Surrogate-model predictions for known or invented materials (not simulated directly):

ML-r2SCAN+rVV10 on a learned potential's paths gives In diffusion via vacancies in InAs (indium arsenide) (space group No. 216) (ion charge: 3, path: the easiest) an E_mig of 1.49 eV. ML-DFT-r2SCAN predicts that BaWSO5Zn2 (space group No. 14) has an ε∞ of 3.90. ML-DFT-r2SCAN gives Ca4P2O9 (space group No. 165) a mean κ_lat at 300 K with no phonon–isotope scattering (r2SCAN phonon BTE) of 1.70 W/mK. ML-r2SCAN with HSE06's shift predicts that a-Ca0.52Si0.29Al0.19O1.385 (remark: a learned potential made the glass; this method failed a lab check) has a predicted optical band gap (Tauc) of 5.86 eV.